Estimated by a model fitted to DFT

Formula & Method & Remark & Work of separation [J/m²] \\
\hline
Pm$\bar{3}$m BaNbO$_{3}$ (100)/F$\bar{4}$3m DyNiSb (100) & ML-estimated r²SCAN+rVV10 & this method failed a lab check: work of separation & 1.86 \\
I4/mcm CuAl$_{2}$ (110)/I4/mmm TiH$_{2}$ (101) & ML-estimated r²SCAN+rVV10 & - & 1.83 \\
I4/mmm NbPd$_{3}$ (001)/P$\bar{3}$m1 SrMg$_{2}$As$_{2}$ (0001) & ML-estimated r²SCAN+rVV10 & this method failed a lab check: work of separation & 1.97 \\
P4/mmm NbIr (100)/P6$_{3}$mc GaN (11$\bar{2}$0) & ML-estimated r²SCAN+rVV10 & this method failed a lab check: work of separation & 2.96 \\
Fm$\bar{3}$m LaMg$_{3}$ (111)/Pmmn Cu$_{3}$Sn (100) & ML-estimated r²SCAN+rVV10 & - & 2.14 \\
Pd$_{2}$Si (10$\bar{1}$1) (Fe2P structure)/Li (110) interface & ML-estimated r²SCAN+rVV10 & this method has passed no lab check, and failed one on pairs that react & 2.3 \\
Fddd Sc$_{2}$S$_{3}$ (001)/F$\bar{4}$3m ZnS (110) & ML-estimated r²SCAN+rVV10 & - & 1.14 \\
Im$\bar{3}$m K (100)/Im$\bar{3}$m Cs (100) & ML-estimated r²SCAN+rVV10 & - & 0.17 \\